Estimated by a model fitted to DFT

3C-SiC, first-neighbour pair formed by the Ru_C substitutional defect and one Be atom in place of a host Si atom by ML-estimated HSE06 (remark: shallow levels aren't counted) => +2/+1 level, VBM-referenced 1.13 eV
zinc-blende SiGe [F-43m], Be on the Si site next to a Mn_i interstitial, an ordered alloy by estimated HSE06 => binding energy of the -1 complex 1.07 eV
monoclinic HfO2, 1NN complex of Be substituting for Hf with Nb substituting for Hf by estimated HSE06 => association energy for Be_Hf(-2) + Nb_Hf(-1) → Be_Hf–Nb_Hf(-3) -0.22 eV
Cu [Fm-3m], Sr_Cu-V_Cu pair, fcc by ML-estimated r2SCAN => kinetic barrier to long-range diffusion 1.41 eV
zinc-blende InP, extra F atom between lattice sites and W occupying one In site side by side by surrogate HSE06 (remark: shallow levels aren't counted) => ε(+2/+1) above the valence band maximum 0.69 eV
fluorite CaF2, N_F-W_Ca pair by ML-HSE06 (remark: shallow levels aren't counted) => transition level above valence band (-3/-4) 9.45 eV
ZrSiO4 [I41/amd], Li on Zr's site next to W on Zr's site by ML-HSE06 (remark: shallow levels aren't counted) => transition level above valence band (+2/+1) 0.34 eV
hexagonal La2O3 [P-3m1], nearest-neighbor pair of interstitial H and As substituting for La by ML-HSE06 (remark: shallow levels aren't counted) => transition level above valence band (-3/-5) 4.76 eV
α-Al2O3, As on O's site next to F on O's site by ML-HSE06 (remark: shallow levels aren't counted) => energy of the +1/0 transition above the valence band top 3.15 eV
wurtzite GaN [P63mc], C_i interstitial next to a Ni_i interstitial by estimated HSE06 => energy lowering upon pairing, C_i(0) + Ni_i(0) → C_i–Ni_i(0) 1.04 eV
rock-salt TaC [#225], vacancy-mediated vanadium diffusion on the C sublattice by estimated r2SCAN => migration barrier 3.82 eV
beta-Si3N4 [P63/m], Ca on Si's site next to Re on Si's site by ML-estimated HSE06 (remark: shallow levels aren't counted) => ε(-2/-3) above the valence band maximum 5.23 eV
zinc-blende GaAs [F-43m], nearest-neighbour configuration of a single Li atom replacing Ga and one As atom in place of a host Ga atom by estimated HSE06 => binding energy (positive if they attract) (As_Ga(+2) + Li_Ga(-2) → As_Ga–Li_Ga(0)) 1.25 eV
alpha-quartz SiO2 [P3221], F-on-O substitution as a nearest neighbour of a single S atom replacing O by estimated HSE06 => pair binding energy at total charge +2 -0.47 eV
HfZrO4 [Pc], nearest-neighbor pair of an extra, interstitial zirconium atom and scandium on the hafnium site, an ordered alloy by ML-HSE06 (remark: shallow levels aren't counted) => transition level above valence band (-2/-3) 5.34 eV
Y3Al5O12 [Ia-3d], Fe interstitial carrying total charge 0, garnet by estimated HSE06 => migration barrier 0.46 eV